# Estimates from a network trained on simulations for possibly hypothetical materials (not simulated directly)

| Crystal | Space group | Case | Method | Remark | Result |
|---|---|---|---|---|---|
| hexagonal Al<sub>5</sub>C<sub>3</sub>N(0001)/orthorhombic CsO(010) heterojunction | - | - | ML-r2SCAN+rVV10 with HSE06 band edges | - | valence-band offset (Al<sub>5</sub>C<sub>3</sub>N minus CsO) 0.03 eV |
| niobium(V) oxide (Nb<sub>2</sub>O<sub>5</sub>) | C2/m | substitutional chlorine impurity at the oxygen site (Cl<sub>O</sub>), growth conditions most conducive to defect formation | ML-r2SCAN with HSE06 band edges | further charges may be stable | formation energy ΔE<sub>f</sub> with the Fermi level at the center of the bandgap 0.06 eV |
| LiBaB3O6 | C2221 | at 300 K | ML-r2SCAN | - | κ<sub>L</sub> (isotopically pure) 1.48 W/m-K |
| HfGa<sub>2</sub>/Si(100) stack, with interfacial H | - | - | ML-r2SCAN with HSE06 band edges | this method failed a lab check | n-type SBH 0.25 eV |